Neural-network predictions for known or invented materials:

Crystal	Space group	Theory	Result
FeBi2O4	P42/mbc	ML-r²SCAN+U	m_h* along c 12 m_0
Ba2SrTeO6	Cc	ML-hybrid DFT (HSE06)	optical refractive index 1.9
Al4Cr2O9	P-3c1	ML-r²SCAN+U and HSE06	electronic polarisability 15 Å³ per formula unit
BaSr3Y3Mg3Zn2Cu2	P-1	ML-DFT (r2SCAN)	13 component of the elastic stiffness tensor in Voigt notation 20 GPa
gallium antimonide/InAlSb (56.25% In) heterojunction on Al0.6875Ga0.3125Sb(001)	-	ML-HSE06 + SOC	predicted bandgap of the second layer 0.9 eV
Ru2WAs	P4/mmm	ML-DFT (r2SCAN)	E 315 GPa
Rb2LiCu3F12	R-3	ML-hybrid DFT (HSE06)	predicted min. direct gap 3.6 eV
NdMg	Pm-3m	ML-DFT (r2SCAN)	lowest plasmon frequency 11 eV